Surrogate-model predictions

* HfS3(001) covered by Ge(110): ML-predicted r2SCAN+rVV10 interfacial work of separation 0.5 J m-2
* AgAlS2(101) covered by Sb2S3(100): ML-predicted r2SCAN+rVV10 interfacial work of separation 0.3 J m-2
* PdSb2(111) covered by TiSi2(111) (Fddd): ML-predicted r2SCAN+rVV10 interfacial work of separation 2.4 J m-2
* Cu(001) on a B-ended ReB2(0001) substrate: ML-predicted r2SCAN+rVV10 (remark: this method has passed no lab check, and failed one on pairs that react) interfacial work of separation 2.9 J m-2
* NaErS2(0001) covered by Ag2BaSnS4(010): ML-predicted r2SCAN+rVV10 interfacial work of separation 0.3 J m-2
* CdSnP2(110) covered by AlB2-type YSi2(11-20): ML-predicted r2SCAN+rVV10 (remark: this method failed a lab check: work of separation) interfacial work of separation 0.9 J m-2
* ScF3(110) covered by TiAlN2(001) [rock salt (100)]: ML-predicted r2SCAN+rVV10 (remark: this method failed a lab check: work of separation) interfacial work of separation 1.2 J m-2
* R-3m Y2C(10-14) on I4/mmm MoSi2(001): ML-predicted r2SCAN+rVV10 interfacial work of separation 3.1 J m-2
* rhombohedral Ga2O3(01-12) covered by Pd5B2(100): ML-predicted r2SCAN+rVV10 (remark: this method failed a lab check: work of separation) interfacial work of separation 1.8 J m-2
* Ru(10-11) covered by FeSn(20-21): ML-predicted r2SCAN+rVV10 interfacial work of separation 4 J m-2
* Fe(110) on In2O3(11−20) (corundum structure): ML-predicted r2SCAN+rVV10 (remark: this method failed a lab check: a work of adhesion's change between two substrates) interfacial work of separation 2.5 J m-2
* P-6m2 MoP(10-11) on Fm-3m Co2FeSi(111): ML-predicted r2SCAN+rVV10 interfacial work of separation 4.5 J m-2
* Ni(110) covered by TiAl3(101): ML-predicted r2SCAN+rVV10 interfacial work of separation 4.8 J m-2
* LiAlSi(110) covered by ZnO(11-20): ML-predicted r2SCAN+rVV10 interfacial work of separation 1.5 J m-2
* CaPtF6(01-12) covered by NdB6(111): ML-predicted r2SCAN+rVV10 (remark: this method failed a lab check: work of separation) interfacial work of separation 1.8 J m-2
* Pm-3m ZrRu(100) on P6/mmm LaZn5(0001): ML-predicted r2SCAN+rVV10 interfacial work of separation 3.8 J m-2
* Pm-3m MgAg(100) on F-43m CdS(100): ML-predicted r2SCAN+rVV10 (remark: this method failed a lab check: work of separation) interfacial work of separation 1.5 J m-2
* NaBr(100) covered by Ta2GaC(0001): ML-predicted r2SCAN+rVV10 (remark: this method failed a lab check: work of separation) interfacial work of separation 0.5 J m-2
* LaCuOSe(100) covered by NbPd3(101): ML-predicted r2SCAN+rVV10 (remark: this method failed a lab check: work of separation) interfacial work of separation 2.8 J m-2
* HfIr3(100) covered by NiSb(10-11): ML-predicted r2SCAN+rVV10 interfacial work of separation 4.1 J m-2
* MgCu2(110) covered by Ta5Si3(110): ML-predicted r2SCAN+rVV10 interfacial work of separation 3.8 J m-2
* P3221 SiO2(10-11) on I-42d ZnSnAs2(110): ML-predicted r2SCAN+rVV10 interfacial work of separation 1.2 J m-2
* Nb(110) on MoO2(100) (tugarinovite structure): ML-predicted r2SCAN+rVV10 (remark: this method has passed no lab check, and failed one on pairs that react) interfacial work of separation 3.2 J m-2
* Pnma NiGe(001) on P21/c HfO2(10-1): ML-predicted r2SCAN+rVV10 (remark: this method failed a lab check: work of separation) interfacial work of separation 1.3 J m-2
* Fm-3m Rh(111) on Cmcm TiSi2(021): ML-predicted r2SCAN+rVV10 interfacial work of separation 4.6 J m-2
* Co2Si(001) covered by ScGe2(010): ML-predicted r2SCAN+rVV10 interfacial work of separation 3.7 J m-2
* MoN(11-20) covered by tetragonal YSi2(103): ML-predicted r2SCAN+rVV10 interfacial work of separation 2.7 J m-2
* Ca(100) covered by TiSi2(111) (Fddd): ML-predicted r2SCAN+rVV10 interfacial work of separation 2 J m-2
* Hf3Al3C5(0001) covered by CoSn(0001): ML-predicted r2SCAN+rVV10 interfacial work of separation 3.3 J m-2
* Pnma ZrPtGe(100) on Pnma MoO3(100): ML-predicted r2SCAN+rVV10 (remark: this method failed a lab check: work of separation) interfacial work of separation 3.8 J m-2
* Co2MnSi(111) covered by NiGe(001): ML-predicted r2SCAN+rVV10 interfacial work of separation 3.7 J m-2
* Sb(0001) covered by Pd3Sn(111): ML-predicted r2SCAN+rVV10 interfacial work of separation 1.3 J m-2